According to ML-r²SCAN, the trigonal C3 Hf2 W1(10$\bar{1}$1) surface (P$\bar{3}$m1) has an E$_{vac}$ − E$_{F}$ of 3.48 eV.